Values estimated by a neural network

[ML-r2SCAN with HSE06 band edges] LaSi/3C-SiC(001) Schottky junction (remark: this method failed a lab check): Φ_Bn = 0.42 eV
[ML-r2SCAN with HSE06 band edges] Ti₂Ga₃/ZnS(110) Schottky junction (remark: this method failed a lab check): Φ_Bn = 1.25 eV